Within ML-r2SCAN + SOC, Sr2InAlO5 (P63/mmc, No. 194) is found to have a spin-splitting energy ΔE (VB) of 0.0 meV.